Surrogate-model predictions

## SnO in P4/nmm, Cu migration by the interstitial mechanism, tetragonal, charge +2
ML-predicted HSE06 results
diffusion barrier: 0.62 eV

## alpha-quartz SiO2 in P3221, nearest-neighbor pair of Y in place of one Si atom and a Be_Si substitution
ML-HSE06 results
E_B (neutral): 2.68 eV

## bulk hexagonal BN, F_N-V_N complex
estimated HSE06 results
remark: shallow levels aren't counted
thermodynamic +3/+2 level above the valence band: 0.99 eV

## TiO2 in P42/mnm, Zr interstitial, q = +2, rutile
ML-predicted HSE06 results
rate-limiting migration barrier: 1.66 eV

## cubic AlAs, Cl_As-Mo_Al complex
ML-estimated HSE06 results
remark: shallow levels aren't counted
location of ε(0/-1) above the valence band edge: 1.85 eV

## SiC, 0 state of mobile interstitial Ta, 3C
surrogate r2SCAN results
migration energy: 1.56 eV

## diamond-cubic Ge, In_Ge substitution next to an extra, interstitial N atom
estimated HSE06 results
binding energy for all-neutral constituents: 1.02 eV

## wurtzite AlN, interstitial Li atom next to substitutional Mg on the Al site
ML-predicted HSE06 results
remark: shallow levels aren't counted
ε(+1/0) referenced to the valence band edge: 0.17 eV

## LiTaO3, N on interstitial sites carrying total charge -1, rhombohedral
ML-predicted HSE06 results
migration barrier: 1.06 eV

## diamond cubic Si in Fd-3m, single K interstitial next to an interstitial Si atom
estimated HSE06 results
binding energy (positive if they attract) (K_i(+1) + Si_i(+2) → K_i–Si_i(+3)): -0.37 eV

## theta-Al2O3 in C2/m, C_O-Ca_Al complex
estimated HSE06 results
neutral-state association energy: 2.34 eV

## orthorhombic Si2N2O, nearest-neighbour configuration of Nb occupying one Si site and Ta occupying one Si site
ML-estimated HSE06 results
energy released by the reaction Nb_Si(-1) + Ta_Si(-1) → Nb_Si–Ta_Si(-2): 0.28 eV

## SiGe, diffusing Zn interstitials with charge +1, ordered zinc-blende
estimated r2SCAN results
migration energy: 0.48 eV

## GeO2, interstitial Mo atom in the +2 charge state, α-quartz
estimated r2SCAN results
diffusion barrier: 1.34 eV

## wurtzite GaN, Mo_Ga substitution beside Al on the Ga site
ML-predicted HSE06 results
binding energy (positive if they attract) (Fermi level at the valence band's top): -0.16 eV

## cubic In2O3, substitutional Be on the In site as a nearest neighbour of the Se_O substitutional defect
ML-HSE06 results
remark: shallow levels aren't counted
transition level above valence band (+3/+1): 1.42 eV

## zinc-blende InP, I-on-P substitution directly beside one P atom in an interstitial position
ML-HSE06 results
binding energy (positive if they attract) (between neutral defects): 0.86 eV

## cubic Y2O3 in Ia-3, complex of substitutional cadmium on the yttrium sublattice and a silicon atom occupying an yttrium site
ML-predicted HSE06 results
energy released by the reaction Cd_Y(0) + Si_Y(+1) → Cd_Y–Si_Y(+1): 0.88 eV

## polar orthorhombic HfO2, Ag on Hf's site next to Zr on Hf's site
ML-estimated HSE06 results
remark: shallow levels aren't counted
ε(+1/0) above the valence band maximum: 0.59 eV

## bulk 2H-MoS2, complex of an extra, interstitial Li atom and an extra, interstitial N atom
estimated HSE06 results
complex binding energy for total charge +1: 0.39 eV

## beta-Si3N4, Re-on-Si substitution adjacent to one H atom in an interstitial position
ML-estimated HSE06 results
remark: shallow levels aren't counted
CBM-referenced depth of ε(-1/-2): 1.08 eV

## monoclinic ZrO2 in P21/c, substitutional Re on the Zr site in the first coordination shell of the C-on-O substitution
surrogate HSE06 results
binding energy, neutral complex from neutral partners: 3.26 eV

## Ag, S_Ag + V_Ag complex, fcc
surrogate r2SCAN results
migration enthalpy: 0.47 eV

## β-Ga2O3, In_Ga-La_Ga pair
estimated HSE06 results
binding energy (positive if they attract) (Fermi level at the conduction band's bottom): -0.01 eV